Source of all values: a machine-learned model estimating the named method's output, not calculations or measurements. Some random noise has been added.

The ML-DFT-r2SCAN functional places the film-substrate work of separation (including relaxation, with the impurity remaining on the surface where it is more stable) for K(110) on Co2Si-structured Ni₂Si(100) with 2/3 ML of F where the two meet (remark: not checked against measurements) at about 0.86 J/m2.
Density functional theory with ML-r2SCAN+rVV10 puts the film-substrate work of separation (including relaxation, with the impurity remaining on the surface where it is more stable) for the In(101)-on-Al-terminated 211 MAX-structured Ta₂AlC(0001) interface carrying 7.2 F atoms per square nanometre (remark: this method has passed no lab check, and failed one on pairs that react) at 1.3 J/m2.
Evaluating the work of separation for an overlayer of Sc(0001) on TaN-terminated TaN(0001) (ε-TaN type) with C at 0.86 monolayer coverage at the buried interface (remark: this method has passed no lab check, and failed one on pairs that react) with ML-r2SCAN+rVV10 gives 1.6 J/m2.
Within the ML-r2SCAN+rVV10 approximation, the interfacial work of separation for a layer of Cr(110) on a substrate of antifluorite-structured Na₂O(111) with 8.7 F atoms per square nanometre sandwiched between them (remark: this method failed a lab check: a work of adhesion's change between two substrates) takes the value 0.4 J/m2.
We consider Ba(110) in contact with N-terminated antiperovskite-structured Ti₃AlN(001) across an interface containing C at an areal density of 14.1 nm^-2 (remark: not checked against measurements), for which the ML-DFT-r2SCAN relaxed work of adhesion is 3.0 J/m2.
For Cd(0001) bonded to Mo-terminated cubic perovskite-structured SrMoO₃(001) with 2.1 N atoms per square nanometre in between (remark: not checked against measurements), the ML-DFT-r2SCAN interfacial work of separation is about 0.5 J/m2.
Within ML-DFT-r2SCAN, the relaxed work of separation for an overlayer of TiN(001) on molybdenum disilicide-structured MoSi₂(001) with a sheet density of 4.9e14 H atoms per cm² at the buried interface (remark: not checked against measurements) comes to 0.7 J/m2.
The work of separation (relaxed, with the impurity staying on whichever surface gives the lower energy) obtained with ML-r2SCAN+rVV10 for a layer of Cd(0001) on a substrate of β-YF3-structured YF₃(010) with Mg at a coverage of 0.82 ML sandwiched between them (remark: this method failed a lab check: a work of adhesion's change between two substrates) is 0.4 J/m2.
When Pd(111) on A-type sesquioxide-structured La₂O₃(0001) with a sheet density of 1.3e15 N atoms per cm² between them (remark: this method failed a lab check: a work of adhesion's change between two substrates) is treated with ML-r2SCAN+rVV10, the work of separation after relaxation is about 0.5 J/m2.
For a system consisting of Ru(0001) bonded to ZrO₂(1̄11) (baddeleyite type) with Cr impurities at 1.4e15 cm⁻² in between (remark: this method failed a lab check: a work of adhesion's change between two substrates), the ML-r2SCAN+rVV10 relaxed work of separation (impurity left on the energetically preferred surface) is 2.73 J/m2.
Using ML-r2SCAN+rVV10, we find that the work of separation (relaxed separated slabs minus the joined interface, per unit area, with the impurity on its preferred side) for Ir(111) deposited over a sheet density of 1.2e15 C atoms per cm² on B-type pentoxide-structured Ta₂O₅(110) (remark: this method failed a lab check: a work of adhesion's change between two substrates) is 0.8 J/m2.
For an overlayer of In(101) on cubic perovskite-structured SrMoO₃(110) with Cr at 1 monolayer coverage at the buried interface (remark: not checked against measurements), the interfacial work of separation at the ML-DFT-r2SCAN level of theory is 2.1 J/m2.
[ML-r2SCAN+rVV10] The relaxed separation work for a film of Au(001) on Si-terminated FeSi-structured CoSi(111) with 7.5 Cl atoms per square nanometre at the interface (remark: this method has passed no lab check, and failed one on pairs that react) is 0.6 J/m2.
For a system consisting of Ta(110) in contact with In₂O₃(110) (bixbyite type) across an interface containing S at an areal density of 8.3 nm^-2 (remark: this method failed a lab check: a work of adhesion's change between two substrates), the ML-r2SCAN+rVV10 separation energy per unit area (after relaxation, impurity kept on the side that minimizes the energy) is about 1.15 J/m2.
